Surrogate-model predictions

* hexagonal WC(10-10) deposited on monoclinic Pt<sub>3</sub>Si(110): ML-r2SCAN+rVV10 work of separation 3.51 J/m²